Neural-network predictions (not calculations):

Q: What does ML-HSE06 with spin–orbit coupling give for the interface of Cd₀.₉₃₇₅Zn₀.₀₆₂₅Te with Zn₀.₁₈₇₅Cd₀.₅Mg₀.₃₁₂₅Te, pseudomorphic on MgTe(001) (remark: this method failed a lab check)?
A: The VBO (Zn₀.₀₆₂₅Cd₀.₉₃₇₅Te − Zn₀.₁₈₇₅Cd₀.₅Mg₀.₃₁₂₅Te) is 0.22 eV.

Task: estimate the ML-HSE06 with spin–orbit coupling result for Ge0.90625Sn0.09375/GaAs0.5625P0.4375 on Si0.75Ge0.25(001) (remark: this method failed a lab check).
Answer: VBO (Ge₀.₉₀₆₂₅Sn₀.₀₉₃₇₅ − GaAs₀.₅₆₂₅P₀.₄₃₇₅) 1.05 eV

Q: What does ML-HSE06 with spin–orbit coupling give for the interface of Ga₀.₇₅In₀.₂₅Sb with In₀.₂₅Al₀.₃₇₅Ga₀.₃₇₅As₀.₀₆₂₅Sb₀.₉₃₇₅, pseudomorphic on AlSb(110) (remark: this method failed a lab check)?
A: The VBO (In₀.₂₅Ga₀.₇₅Sb − In₀.₂₅Al₀.₃₇₅Ga₀.₃₇₅As₀.₀₆₂₅Sb₀.₉₃₇₅) is 0.20 eV.

Task: estimate the ML-HSE06 with spin–orbit coupling result for In0.0625Al0.625Ga0.3125As0.8125P0.1875/CdS on GaAs(001) (remark: this method failed a lab check).
Answer: VBO (In₀.₀₆₂₅Al₀.₆₂₅Ga₀.₃₁₂₅As₀.₈₁₂₅P₀.₁₈₇₅ − CdS) 1.06 eV

Q: What does ML-HSE06 with spin–orbit coupling give for AlAs0.1875Sb0.8125/In0.875Al0.125As on InAs(110) (remark: this method failed a lab check)?
A: The VBO (AlAs₀.₁₈₇₅Sb₀.₈₁₂₅ − In₀.₈₇₅Al₀.₁₂₅As) is 0.18 eV.

Task: estimate the ML-HSE06 with spin–orbit coupling result for the interface of Mg₀.₆₂₅Zn₀.₃₇₅Se with InP, pseudomorphic on InP(001) (remark: this method failed a lab check).
Answer: VBO (Zn₀.₃₇₅Mg₀.₆₂₅Se − InP) -0.93 eV

Q: What does ML-HSE06 with spin–orbit coupling give for the interface of Mg₀.₉₃₇₅Hg₀.₀₆₂₅S with In₀.₂₅Al₀.₆₂₅Ga₀.₁₂₅As, pseudomorphic on In₀.₈₁₂₅Al₀.₁₈₇₅P(001) (remark: this method failed a lab check)?
A: The VBO (Hg₀.₀₆₂₅Mg₀.₉₃₇₅S − In₀.₂₅Al₀.₆₂₅Ga₀.₁₂₅As) is -1.85 eV.

Q: What does ML-HSE06 with spin–orbit coupling give for In0.375Ga0.625As/GaAs0.6875P0.3125 on InP(001) (remark: this method failed a lab check)?
A: The VBO (In₀.₃₇₅Ga₀.₆₂₅As − GaAs₀.₆₈₇₅P₀.₃₁₂₅) is -0.07 eV.

Q: What does ML-HSE06 with spin–orbit coupling give for the interface of AlSb₀.₈₇₅As₀.₁₂₅ with In₀.₄₃₇₅Al₀.₄₃₇₅Ga₀.₁₂₅As, pseudomorphic on GaSb(110) (remark: this method failed a lab check)?
A: The VBO (AlAs₀.₁₂₅Sb₀.₈₇₅ − In₀.₄₃₇₅Al₀.₄₃₇₅Ga₀.₁₂₅As) is 0.22 eV.

Task: estimate the ML-HSE06 with spin–orbit coupling result for the interface of Ga₀.₆₂₅In₀.₃₇₅As with In₀.₁₈₇₅Al₀.₈₁₂₅As₀.₇₅Sb₀.₂₅, pseudomorphic on Zn₀.₆₂₅Cd₀.₃₇₅Se(001) (remark: this method failed a lab check).
Answer: VBO (In₀.₃₇₅Ga₀.₆₂₅As − In₀.₁₈₇₅Al₀.₈₁₂₅As₀.₇₅Sb₀.₂₅) 0.09 eV

Task: estimate the ML-HSE06 with spin–orbit coupling result for Zn0.4375Cd0.5625Se/Al0.4375Ga0.5625Sb on In0.5Ga0.5As(001) (remark: this method failed a lab check).
Answer: VBO (Zn₀.₄₃₇₅Cd₀.₅₆₂₅Se − Al₀.₄₃₇₅Ga₀.₅₆₂₅Sb) -1.58 eV

Task: estimate the ML-HSE06 with spin–orbit coupling result for the interface of CdTe₀.₂₅S₀.₇₅ with ZnTe₀.₇₅Se₀.₂₅, pseudomorphic on GaSb(001) (remark: this method failed a lab check).
Answer: VBO (CdS₀.₇₅Te₀.₂₅ − ZnSe₀.₂₅Te₀.₇₅) -0.57 eV

Task: estimate the ML-HSE06 with spin–orbit coupling result for the interface of In₀.₁₈₇₅Ga₀.₈₁₂₅As₀.₀₆₂₅Sb₀.₉₃₇₅ with GaSb₀.₇₅As₀.₂₅, pseudomorphic on GaSb(001) (remark: this method failed a lab check).
Answer: VBO (In₀.₁₈₇₅Ga₀.₈₁₂₅As₀.₀₆₂₅Sb₀.₉₃₇₅ − GaAs₀.₂₅Sb₀.₇₅) 0.05 eV

Q: What does ML-HSE06 with spin–orbit coupling give for the interface of Ga₀.₀₆₂₅In₀.₉₃₇₅As with AlAs, pseudomorphic on InP(001) (remark: this method failed a lab check)?
A: The VBO (In₀.₉₃₇₅Ga₀.₀₆₂₅As − AlAs) is 0.52 eV.

Task: estimate the ML-HSE06 with spin–orbit coupling result for the interface of AlP with Ga₀.₇₅In₀.₂₅N, pseudomorphic on Al₀.₃₁₂₅Ga₀.₆₈₇₅N(0001) (remark: this method failed a lab check).
Answer: VBO (AlP − In₀.₂₅Ga₀.₇₅N) -0.21 eV

Q: What does ML-HSE06 with spin–orbit coupling give for GaAs0.0625Sb0.9375/InP0.4375Sb0.5625 on InAs(001) (remark: this method failed a lab check)?
A: The VBO (GaAs₀.₀₆₂₅Sb₀.₉₃₇₅ − InP₀.₄₃₇₅Sb₀.₅₆₂₅) is 0.17 eV.